Properties predicted by machine learning for materials that may not exist:

SrNiSn3 (Pmn21) by ML-r2SCAN+rVV10 -> incompressibility 61 GPa
amorphous Ca69Fe16P15 by ML-r2SCAN meta-GGA (remark: a learned potential made the glass; the modulus is about 15% above a fully relaxed glass's) -> Young's modulus E 27.2 GPa
La2PdAu3As4 (P-4m2) by ML-r2SCAN meta-GGA -> incompressibility 100 GPa
Rb2K2ZrPo4 (Pmmn) by ML-r2SCAN meta-GGA -> predicted electronic band gap 2.04 eV
Zr(0001)–orthorhombic perovskite-type LaScO3(001) interface by ML-r2SCAN+rVV10 with HSE06 band edges -> Schottky barrier height for electrons 1.30 eV
Fr2NaSbCl6 (Fm-3m) by ML-r2SCAN+rVV10 -> effective hole mass 2.32 m_0
Er2Te2Cd (P4/mbm) by ML-r2SCAN meta-GGA -> enthalpy of formation -1.11 eV per atom
AuCa/ZrO2 stack by ML-r2SCAN meta-GGA (remark: a learned potential made the glass) -> work of separation with slabs frozen at the interface geometry 2.45 J m-2
As2TeSeI2 (Pm), (011) surface, from the bulk band edges by ML-r2SCAN+rVV10 -> VBM depth below vacuum 5.61 eV
Ga2ThBr6 (Pnnm), neutral Br vacancy (VBr), Br-rich growth conditions by ML-r2SCAN+rVV10 -> ΔE_f 3.24 eV
Sb(0001)–rhenium trioxide-type ReO3(110) interface by ML-r2SCAN+rVV10 (remark: this method failed a lab check) -> W_sep 0.37 J m-2
PbBi2Te2Se2 (2L) by ML-r2SCAN+rVV10 (remark: this method failed a lab check) -> work of separation W_sep 0.299 J m-2
CaPdGeO5 (C2/c) by ML-r2SCAN and HSE06 -> ε_∞ 5.59
NiGe11O24 (Immm) by ML-HSE06 hybrid DFT -> predicted electronic band gap 2.33 eV
Cd3SiO5 (P4/nmm), Li on Cd's site by ML-DD-RSH-CAM (remark: further charges may be stable) -> (0/−) charge transition level above the VBM 1.87 eV
non-crystalline HfO2-P2O5-TiO2 (molar ratio 53.9:19.8:26.3) by ML-r2SCAN+rVV10 (remark: a learned potential made the glass) -> density ρ 5.55 g cm⁻³
non-crystalline Te70Se13Ga12Si5 by ML-r2SCAN with HSE06's shift (remark: a learned potential made the glass; this method failed a lab check) -> predicted Tauc band gap 0.70 eV
MgInTeI (I4/mmm) by ML-DD-RSH-CAM with spin-orbit coupling -> predicted electronic band gap 1.06 eV
ordered In0.875Al0.125P (F-43m), (100) facet, from the bulk band edges by ML-r2SCAN meta-GGA -> VBM depth below vacuum 4.98 eV
monolayer SnSe on PtTe by ML-r2SCAN+rVV10 -> unrelaxed interfacial cleavage energy 0.42 J m-2
KNbO3(100) [Amm2] with an Ag(100) [Fm-3m] overlayer, lattice match 2 by ML-r2SCAN+rVV10 with HSE06 band edges (remark: this method failed a lab check) -> Schottky barrier height for electrons 0.27 eV
Ti5NbIr2 (P-4m2) by ML-r2SCAN meta-GGA -> incompressibility 184 GPa
FrIrF6 (C2/m), temp. 300 K by ML-r2SCAN meta-GGA -> lattice contribution to thermal conductivity in the isotopically pure limit 0.75 W/m·K
Zn2Sn2AsP3 (C2), P vacancy by ML-HSE06 hybrid DFT (remark: further charges may be stable) -> (+/0) charge transition level above the VBM 0.58 eV
Y3LaO6 (R-3), (14-50) facet, from the bulk band edges by ML-r2SCAN meta-GGA -> VBM depth below vacuum 4.83 eV
MgTi4C3 (R-3m), (01-12) facet by ML-r2SCAN meta-GGA -> workfunction 3.57 eV
BaTiO3/K0.5Ag0.5TaO3 on La0.5Bi0.5ScO3(001) by an ML model of a dielectric-dependent hybrid + spin-orbit coupling (remark: this method failed a lab check) -> E_c(K0.5Ag0.5TaO3) - E_c(BaTiO3) 0.31 eV
largely disordered Pb3Al/ZrO2 stack, interfacial oxygen 7 nm⁻² by ML-r2SCAN meta-GGA (remark: a learned potential made the glass) -> work of separation with slabs frozen at the interface geometry 3.62 J m-2
Zr8Ru2N5 (P4/mmm), (111) facet by an ML model of the study of adsorption in HSE06 (starting from r2SCAN's structures) -> N2 adsorption energy (HSE06) -2.19 eV
CsKSnS3 (P63) by ML-r2SCAN+rVV10 -> incompressibility 18.9 GPa
PdCuS (P213) by ML-PBEsol + spin-orbit coupling -> bulk resistivity at room temperature 73 uOhm cm
Tl2HgPSe4 (I-42m) by ML-r2SCAN and r2SCAN+rVV10 -> ε_∞ 8.9